Surrogate-model predictions for real and hypothetical materials (not calculations):

monolayer PbI2 on PdBi2 by ML-r2SCAN+rVV10 → unrelaxed work of separation W_sep 0.22 J/m²
Cs2BaCd2O4 (C2/m) by ML-r2SCAN meta-GGA → hole mass 3.7 m0
Nb0.76In0.07As0.17 metallic glass by ML-r2SCAN with HSE06's shift (remark: a learned potential made the glass; this method failed a lab check) → predicted optical band gap E_g from the Tauc plot 2.76 eV
In0.5625Ga0.4375As/In0.5625Al0.125Ga0.3125As on InP(001) by ML-HSE06 + spin-orbit coupling (remark: this method failed a lab check) → ΔE_c (In0.5625Al0.125Ga0.3125As relative to In0.5625Ga0.4375As) 0.11 eV
BaAuSF (Cmme), K on Ba's site by ML-r2SCAN with HSE06 band edges (remark: further charges may be stable) → acceptor ionization energy (0/-1) 0.03 eV
tetragonal CrO2(100) grown on cubic Ag2O(100) by ML-r2SCAN+rVV10 (remark: this method failed a lab check) → ideal work of separation 1.39 J/m²
La5Ni2Pt3 (Cmcm), single Pt ↔ Ni site swap, charge: 0 by ML-r2SCAN meta-GGA → swap energy ΔE_swap for two nearby atoms 0.39 eV
SrGa2Ge2 (Cm) by ML-r2SCAN meta-GGA → intrinsic resistivity at 300 K 65 uOhm cm
crystalline Ni3Tc on amorphous ZrO2 by ML-r2SCAN meta-GGA (remark: a learned potential made the glass) → unrelaxed work of separation 1.92 J/m²
RuTe2 (Pnnm), As on Te's site by ML-r2SCAN with HSE06 band edges (remark: further charges may be stable) → acceptor ionization energy (0/-1) 0.00 eV
hexagonal LaCu2(0001) contact on orthorhombic Ag2SO4(001) by ML-r2SCAN+rVV10 with HSE06 band edges (remark: this method failed a lab check) → barrier height Φ_Bn 0.68 eV
a-As0.29Se0.71 by ML-HSE06 hybrid DFT (remark: a learned potential made the glass) → predicted E_gap (excl. tail states) 2.16 eV
a-SiLaAlOxNy (Si:La:Al = 77:12:11, O:N = 40:60) by ML-r2SCAN meta-GGA (remark: a learned potential made the glass) → static dielectric constant 10.0
Zr2Sc6Si2Ge9Pd3 (R-3m) by ML-r2SCAN meta-GGA → K_0 113 GPa
MgNiO2 (R-3m) by ML-HSE06 hybrid DFT → clamped-ion dielectric permittivity ε(∞) 3.80
Ta(110) on CaO(001) (rock salt structure) by ML-r2SCAN+rVV10 with HSE06 band edges → barrier height Φ_Bn 1.22 eV
Sr4La3Ga3WO16 (I-43m) by ML-r2SCAN meta-GGA → ΔE_f -2.96 eV per atom
CuAsTeSe (P21/c) by ML-r2SCANh (remark: without LO-TO splitting) → highest optical phonon frequency at Γ 239 cm^-1
MnSn2O6 (C2/m) by ML-GW (G0W0 from r2SCAN) → predicted band-gap energy 2.94 eV
a-Ge0.17Te0.23Se0.6 by ML-r2SCAN+rVV10 (remark: a learned potential made the glass) → per-atom formation energy -0.05 eV per atom
YAs (Fm-3m), neutral arsenic vacancy defect, As-rich by ML-r2SCAN meta-GGA → formation energy E_f 3.72 eV
Na3Ag9Sb3AsS12 (Ima2) by ML-r2SCAN meta-GGA → clamped-ion dielectric permittivity ε(∞) 7.00
W, isolated Ca solute atom by ML-r2SCAN meta-GGA → solution energy E_sol (elemental solute reference) 3.91 eV
In3NO2 (Immm), (031) surface by ML-r2SCAN meta-GGA → electron work function 3.95 eV
Fe3MnB3(130) surface (Cmcm) by an ML model of the study of adsorption in HSE06 (starting from r2SCAN's structures) → E_ad of O using HSE06 -0.87 eV
Hf2InNi10Pt4 (I4mm) by ML-r2SCAN meta-GGA → Drude plasma energy ħΩ_p 2.89 eV
Co3TiS5 (I-4) by ML-HSE06 hybrid DFT → predicted band-gap energy 1.65 eV
a-Sb0.46P0.15Te0.39 by ML-r2SCAN with HSE06's shift (remark: a learned potential made the glass; this method failed a lab check) → predicted optical band gap E_g from the Tauc plot 0.43 eV
Mg4VS5 (C2/m) by ML-r2SCAN+rVV10 → ΔE_f -1.63 eV per atom
Ni3Sn4 on F-terminated diamond(110) by ML-r2SCAN with HSE06 band edges (remark: this method failed a lab check) → barrier height Φ_Bn 0.85 eV
a-AlSiTaOx (Al:Si:Ta = 57:23:20) by ML-r2SCAN meta-GGA (remark: a learned potential made the glass) → ΔE_form -3.03 eV per atom
a-Sn0.58B0.21W0.21O2.105 by ML-r2SCAN with HSE06's shift (remark: a learned potential made the glass; this method failed a lab check) → predicted optical band gap E_g from the Tauc plot 3.63 eV